* β-Ga₂O₃(100)/ErGa₂ interface: ML-r²SCAN with HSE06 band edges (remark: this method failed a lab check; 4f levels left out) n-type Schottky barrier -0.01 eV